| compound | space group | method | shear modulus [GPa] |
|---|---|---|---|
| Bi4Ga4PbSe | R3m, no. 160 | ML-r2SCAN+rVV10 | 21.9 |